Within ML-DFT (r2SCAN), Ta2NbNi6Pt3 in Pnnn is found to have a Fermi velocity v_F (rms) of 2.77 ×10⁵ m/s.

Within ML-DFT (r2SCAN), Se5CuSb3 in P63/mcm is found to have a transverse sound velocity of 1.64 km s⁻¹.

Nd2Ge(OH)8 in P-1 was studied in ML-r2SCAN+rVV10, where its Poisson's ratio (μ) equals 0.308.

SiRuIn in Cm was studied in ML-DFT (r2SCAN), where its lowest bulk plasmon energy equals 17.6 eV.

InBN2 in I-42d was studied in ML-DFT (r2SCAN), where its conduction-band polaron mass equals 0.268 m_e.

Within ML-DFT (r2SCAN), ZrMn2 in P2/m is found to have a Debye characteristic temperature of 431 K.

Within ML-r2SCAN + spin-orbit coupling, SrNiUO5 in C2/c is found to have a spin splitting Δ_CB of 0.0 meV.

Within ML-r2SCAN+rVV10, amorphous Si77Al23 oxynitride with 70% N (remark: a learned potential made the glass) is found to have a mean nearest-neighbour bond distance of 1.748 Å.

Within ML-DFT (r2SCAN), Sr2Pt2Al in C2/c is found to have a largest principal plasma frequency of 3.02 eV.

Within ML-DFT (r2SCAN), Ca2YNbO6 in P21/c (300 K) is found to have an ω at 50% κ_ph accumulation of 69.0 cm⁻¹.

Ho2Co2Ga in Immm was studied in ML-DFT (r2SCAN), where its elastic constant C66 equals 48.4 GPa.

CoSb2 (cobalt diantimonide) in P2 was studied in ML-DFT (r2SCAN), where its reflectivity at the dip equals 53.0 %.

Within ML-DFT (r2SCAN), GdNiPb in P-62m is found to have a density of states at the Fermi energy of 0.353 per eV per atom.

Within ML-DFT (r2SCAN), Cd2ScNbO6 in P21/c is found to have a VB1–VB2 splitting of 0.000 eV.

Within ML-r2SCAN+rVV10, P63/mmc Ru(0001) on top of Pm-3m TbHg(110), fit 3 is found to have a CPD of 1.39 eV.

SrSnU2O8 in R-3m was studied in ML-r2SCAN shifted to the HSE06 gap + spin-orbit coupling, where its E_onset (direct absorption, α = 10/μm) equals 2.96 eV.

CrS4 in C2/c (300 K) was studied in ML-r2SCAN+rVV10, where its lattice thermal conductivity equals 6.3 W m⁻¹ K⁻¹.

Within ML-DFT (r2SCAN), PtIn3Ga in C2/m is found to have an interband contribution to ε_2 at 0.75 eV of 72.

Within ML-DFT (r2SCAN), SrScAu2Zn2 in P-3m1 is found to have a visible transmittance T_vis at a film thickness of 10 nm of 32.5 %.

Y4Cu2AuZn in R-3m was studied in ML-DFT (r2SCAN), where its reflectivity (650 nm) equals 47.9 %.

Cu2Co3 in I4/mmm was studied in ML-DFT (r2SCAN), where its crystal binding energy relative to isolated atoms equals 4.32 eV atom⁻¹.

Mg3BiAs2P in Pmmm was studied in ML-r2SCAN+rVV10, where its V/N equals 23.7 A^3/atom.

BaSiAg2Te5SeS14 in P-1 was studied in ML-hybrid DFT (HSE06), where its optical anisotropy Δn equals 0.422.

KMgBr3 in P63/mmc (300 K) was studied in ML-r2SCAN+U+rVV10, where its median phonon MFP for thermal transport equals 2.15 nm.

Within ML-r2SCAN+rVV10, I4/mmm Pt2Si(101) on top of P63/mmc Tm(10-10) is found to have a CPD of 1.52 eV.

Within ML-DFT (r2SCAN), La2MoCo9 in R-3m is found to have a ρ_0λ along the best axis of 16.7 ×10⁻¹⁶ Ω m².

TaRh3Al2 in P4/mmm was studied in ML-DFT (r2SCAN), where its visible transmittance T_vis at a film thickness of 10 nm equals 21.6 %.

Ba2SiAg4SnSe4S4 in P-1 was studied in ML-r2SCAN + spin-orbit coupling, where its valence-band spin-splitting strength α_v equals 0.0042 eV Å.

Within ML-r2SCAN+rVV10 and HSE06, Mg3MnTe4 in Pmn21 is found to have a n of 2.27.

Within ML-r2SCAN+rVV10, Sc8Ge3Te5 in R-3m is found to have a reflectivity (550 nm) of 39.1 %.

AuGaO2 in R-3m (300 K) was studied in ML-DFT (r2SCAN), where its lattice heat diffusivity equals 8.6 mm²/s.

CaHI (calcium hydride iodide) in P4/nmm (300 K) was studied in ML-r2SCAN+rVV10, where its thermal-conductivity-weighted median phonon group velocity equals 1.93 km s⁻¹.